ML estimates for materials that may not exist (not simulated directly):

We ran ML-r²SCAN on GeO₂-SiO₂-Al₂O₃ glass (molar ratio 56.7:32.2:11.1) (remark: a learned potential made the glass) and found that its static dielectric constant is 5.42.
When MgSc₂O (space group P6₃/mmc, no. 194) is calculated with ML-r²SCAN+rVV10, the shear modulus is 47.9 GPa.
When the monolayer tin monoxide/gold (110) interface is calculated with ML-r²SCAN+rVV10, the unrelaxed work of separation is 1.25 J/m².
We ran an ML model of the study of a defect (r²SCAN, against HSE06's band edges) on a N_O center in Cu₃Pb₂B₄O₁₁ (space group P2/c, no. 13) (remark: further charges may be stable) and found that its defect's formation energy in mid-gap, under the growth that favours it is 3.15 eV.
When P4̄m2 CdZnTe₂ (100) [zincblende (110)] on I4̄2d zinc germanium arsenide (110) is calculated with ML-r²SCAN+rVV10 (remark: this method failed a lab check), the work of separation is 0.55 J/m².
We ran ML-r²SCAN on the (101) surface of Zr3InSiNi2Os (space group I41md) and found that its surface energy is 1.89 J/m2.
When Pm3̄m barium zirconate (100) on Pm3̄n V₃Ge (100) is calculated with ML-r²SCAN+rVV10 (remark: this method failed a lab check), the work of separation is 2.55 J/m².
We ran ML-r²SCAN+rVV10 on Np3AlN (space group Pm-3m) and found that its estimated band gap is 0.00 eV.